ML estimates for possibly hypothetical materials (not calculations)

1. LiRhCl<sub>4</sub> (space group P2<sub>1</sub>/c, #14): ML-DFT-r2SCAN E<sub>form</sub> -1.27 eV/atom
2. Y<sub>15</sub>ScGa<sub>3</sub>Ni<sub>14</sub> (space group I4/mcm, #140): ML-DFT-r2SCAN E<sub>form</sub> -0.43 eV/atom
3. AuGeBi<sub>4</sub> (space group Cmcm, #63): ML-r²SCAN+rVV10 E<sub>form</sub> 0.12 eV/atom
4. Sr2MgAlN3 (space group Cm): ML-r²SCAN+rVV10 E<sub>form</sub> -1.06 eV/atom
5. BaPt2Se2O (space group P63mc): ML-r²SCANh E<sub>form</sub> -1.25 eV/atom
6. ScZn<sub>10</sub>Ag<sub>2</sub>Rh<sub>5</sub> (space group P-1, #2): ML-DFT-r2SCAN E<sub>form</sub> -0.36 eV/atom
7. Mn<sub>6</sub>FeGe<sub>6</sub> (space group P6/mmm, #191): ML-DFT-r2SCAN E<sub>form</sub> -0.09 eV/atom
8. ScNiCuGa<sub>5</sub> (space group Imm2, #44): ML-DFT-r2SCAN E<sub>form</sub> -0.37 eV/atom
9. PdC9Hf12N10 (space group Pmm2): ML-DFT-r2SCAN E<sub>form</sub> -1.23 eV/atom
10. Ni<sub>8</sub>Al<sub>2</sub>P (space group Immm, #71): ML-DFT-r2SCAN E<sub>form</sub> -0.40 eV/atom
11. NpPu6O12 (space group R-3): ML-DFT-r2SCAN E<sub>form</sub> -3.56 eV/atom
12. KBaLaTi<sub>2</sub>ReO<sub>9</sub> (space group P4mm, #99): ML-r²SCAN+U E<sub>form</sub> -3.04 eV/atom
13. Y2Mo3W (space group R-3m): ML-DFT-r2SCAN E<sub>form</sub> 0.10 eV/atom
14. La<sub>3</sub>TlSe<sub>6</sub> (space group Cmc2<sub>1</sub>, #36): ML-DFT-r2SCAN E<sub>form</sub> -1.79 eV/atom
15. Al<sub>2</sub>CuIr<sub>2</sub>PdPt<sub>2</sub> (space group P-4, #81): ML-DFT-r2SCAN E<sub>form</sub> -0.56 eV/atom
16. Pb<sub>3</sub>W<sub>2</sub>O<sub>9</sub> (space group R-3c, #167): ML-DFT-r2SCAN E<sub>form</sub> -1.90 eV/atom